To the reader: each result here is what a machine-learned model estimates the named functional would give, not a calculation or measurement. Some random noise has been added.

If surrogate r2SCAN is used for Ta at an interstitial site where V5Si3 (relaxed from COD 1539602) meets SiGe(001) (remark: an idealized interface), the resulting interfacial segregation energy is -3.8 eV.
At the surrogate r2SCAN level, the solute segregation energy (energy with the dopant at its preferred interface site less that with it in the semiconductor) for a single Ru interstitial where Ga meets SiGe(110) (remark: an idealized interface) is -2.8 eV.
The surrogate r2SCAN result for the segregation energy (final minus initial energy as the dopant leaves the semiconductor interior for the best interface site) of an interstitial Mn atom at the V4As3/Si(111) interface (remark: an idealized interface) is about -2.3 eV.
For a substitutional In atom at an interface site in the Mg2La (relaxed from COD 2206344)/Si(111) stack (remark: an idealized interface), surrogate r2SCAN gives the segregation energy per dopant atom as about -1.57 eV.
The entry for C on a host lattice site placed at the Gd (hcp)-on-Si(001) interface (remark: an idealized interface) records the surrogate r2SCAN segregation energy (energy change on moving the dopant from inside the semiconductor to its most stable interface site) as -1.0 eV.
When the S interstitial at the interface of SiGe(001) with an overlayer of NiSi (remark: an idealized interface) is treated with surrogate r2SCAN, the interfacial segregation energy (energy at the preferred interface site, taking the semiconductor interior as zero) is about -2.8 eV.
System: interstitial B at the plane of contact between ScB2 and SiGe(001) (remark: an idealized interface); functional: surrogate r2SCAN; best-site segregation energy (interface minus semiconductor interior): -2.9 eV.
Q: What is the surrogate r2SCAN dopant segregation energy for Te at a site normally held by Si at the buried interface of SrGe-covered Si(110) (remark: an idealized interface)? A: -2.7 eV.
Surrogate r2SCAN | F at an interstitial site sitting between the amorphous Y0.8Sr0.2O1.4 film and the Si(001) surface (remark: an idealized interface; a learned potential made the glass) | dopant segregation energy (positive if the dopant prefers the semiconductor interior to every interface site) | about -2.0 eV
The surrogate r2SCAN number for the best-site segregation energy (interface minus semiconductor interior) of an interface between MoAl5 and Si(111) containing one Fe atom in an interstitial position (remark: an idealized interface) is -3.32 eV.
The surrogate r2SCAN prediction for the interfacial segregation energy (energy at the preferred interface site, taking the semiconductor interior as zero) of In at a site normally held by Ge at the Ge(001) face beneath a layer of PtIn2 (remark: an idealized interface) is -0.74 eV.
System: the Os/SiGe(001) interface with Mg at a site normally held by Si (remark: an idealized interface); functional: surrogate r2SCAN; segregation energy per dopant atom: -2.5 eV.
Here the dopant segregation energy (positive if the dopant prefers the semiconductor interior to every interface site) for amorphous Y2O3 on Si(001) with a substitutional As atom at the interface (remark: an idealized interface; a learned potential made the glass) is given by surrogate r2SCAN as -0.8 eV.
